crystal & space group & case & functional & remark & result \\
\hline
Li2Rh2ZnAl2Si & P-4m2 & - & ML-r²SCAN & - & E$_{form}$ -0.62 eV/atom \\
Co$_{2}$Si(001)/La$_{2}$O$_{2}$Te(101) stack, lattice match 2 & - & - & ML-r2SCAN+rVV10 with HSE06 band edges & this method failed a lab check & φ$_{Bn}$ 1.71 eV \\
C$_{6}$H$_{4}$CsNO$_{3}$ & P2$_{1}$/c, #14 & substitutional F on the O site (FO) & ML-HSE06 & further charges may be stable & donor level (+1/0) above E$_{v}$ 1.83 eV \\
Ca$_{2}$TiSn$_{2}$O$_{8}$ & C2/m, #12 & - & ML-r²SCAN & - & electronic contribution to the dielectric constant from r2SCAN 3.78 \\
Sc$_{93}$Te$_{7}$ glass (ρ = 2.359 g/cm³) & - & - & ML-r2SCAN+rVV10 & a learned potential made the glass & ΔE$_{form}$ -0.02 eV/atom \\
Ba$_{2}$La$_{2}$O$_{5}$ & Cmcm, #63 & (130) slab & an ML model of the study of adsorption in HSE06+D4 (starting from r2SCAN's structures) & - & F adsorption energy (HSE06+D4) 0.01 eV \\
Hf3Mn2Au & P4/mmm & - & ML-r²SCAN & - & estimated energy gap 0.00 eV \\
TlBiSnBr6 & P312 & - & ML-r2SCAN+rVV10 & - & E$_{form}$ -0.83 eV/atom \\
Pt(111)/TiAl-ended Ti$_{3}$AlN(111) & - & - & ML-r2SCAN+rVV10 & this method failed a lab check & interfacial cleavage energy 6.02 J m⁻² \\
Sr$_{2}$YFeO$_{5}$ & P2$_{1}$/c, #14 & - & ML-r2SCAN+U & without LO-TO splitting & highest phonon wavenumber at q = 0 (without LO–TO splitting) 718 cm⁻¹ \\
SrCaTi$_{2}$O$_{6}$ & C2/m, #12 & - & ML-r²SCAN & - & electron band mass 1.58 m0 \\
Cd$_{2}$SnS$_{4}$ & I$\bar{4}$, #82 & substitutional Sb on the Sn site (SbSn) & ML-r2SCAN+rVV10 with HSE06 band edges & further charges may be stable & donor level (+1/0) above E$_{v}$ 1.63 eV \\